Machine-learning estimates, not calculations

hexagonal BaAgSb(101̄0)/hexagonal gallium(II) sulfide (0001) by ML-r2SCAN+rVV10 => separation work 0.5 J/m²
cubic ZrRh₃(111)/rhombohedral zinc hexafluorostannate (011̄2) by ML-r2SCAN+rVV10 (remark: this method failed a lab check: work of separation) => separation work 0.96 J/m²
cubic palladium(110)/orthorhombic silver metagermanate (010) by ML-r2SCAN+rVV10 (remark: this method failed a lab check: work of separation) => separation work 1.99 J/m²
hexagonal dihafnium sulfide (101̄2)/trigonal lithium hexafluorozirconate (101̄0) by ML-r2SCAN+rVV10 (remark: this method failed a lab check: work of separation) => separation work 0.74 J/m²
cubic ZrRu(110)/tetragonal NbPd₃(101) by ML-r2SCAN+rVV10 => separation work 4.74 J/m²
cubic molybdenum(110)/cubic ScPt(110) by ML-r2SCAN+rVV10 => separation work 3.49 J/m²
cubic platinum(111)/orthorhombic BaAg₂(011) by ML-r2SCAN+rVV10 => separation work 2.68 J/m²
cubic aluminum(100)/cubic Sc₄C₃(110) by ML-r2SCAN+rVV10 (remark: this method failed a lab check: work of separation) => separation work 2.12 J/m²
Cmcm LaRh(010) on I-4 ZnIn2Se4(001) by ML-r2SCAN+rVV10 (remark: this method failed a lab check: work of separation) => separation work 1.89 J/m²
cubic ErMg(110)/trigonal CaMg₂Bi₂(0001) by ML-r2SCAN+rVV10 (remark: this method failed a lab check: work of separation) => separation work 1.34 J/m²
orthorhombic platinum digermanide (110)/hexagonal Zr₅Al₃C(0001) by ML-r2SCAN+rVV10 => separation work 3.25 J/m²
hexagonal tantalum digermanide (101̄1)/orthorhombic LaRh(001) by ML-r2SCAN+rVV10 => separation work 2.68 J/m²
Fm-3m Ac(111) on Pm-3n Mo3Si(110) by ML-r2SCAN+rVV10 => separation work 3.02 J/m²
cubic sodium(110)/monoclinic SrBi₂O₄(100) by ML-r2SCAN+rVV10 (remark: this method failed a lab check: work of separation) => separation work 0.32 J/m²
orthorhombic Cu₃Al(100)/rhombohedral gallium oxide (101̄1) by ML-r2SCAN+rVV10 (remark: this method failed a lab check: work of separation) => separation work 2.11 J/m²
BaO-terminated barium stannate (001) covered by barium(110) by ML-r2SCAN+rVV10 (remark: this method failed a lab check: a work of adhesion's change between two substrates) => ideal work of separation (W_sep) 0.9 J/m²
tetragonal NbRu(110)/tetragonal lanthanum oxyfluoride (001) by ML-r2SCAN+rVV10 (remark: this method failed a lab check: work of separation) => separation work 1.52 J/m²
tetragonal ditantalum silicide (101)/cubic scandium monoselenide (100) by ML-r2SCAN+rVV10 => separation work 2.1 J/m²
R-3m RbSmS2(10-11) on Fm-3m Rb2O(110) by ML-r2SCAN+rVV10 => separation work 0.7 J/m²
hexagonal scandium diboride (101̄1)/hexagonal Nb₃Se₄(101̄0) by ML-r2SCAN+rVV10 => separation work 1.68 J/m²
orthorhombic chromium tetraboride (101)/cubic Ni₃Ge(100) by ML-r2SCAN+rVV10 => separation work 4.75 J/m²
β-silicon nitride-structured silicon nitride (101̄0) covered by nickel(001) by ML-r2SCAN+rVV10 (remark: this method failed its lab check) => ideal work of separation (W_sep) 3.02 J/m²
P63/mmc NiAs(10-11) on P-62m TaN(11-20) by ML-r2SCAN+rVV10 => separation work 1.68 J/m²
tetragonal Nb₅Te₄(100)/cubic cesium hexachlorostannate (110) by ML-r2SCAN+rVV10 (remark: this method failed a lab check: work of separation) => separation work 0.44 J/m²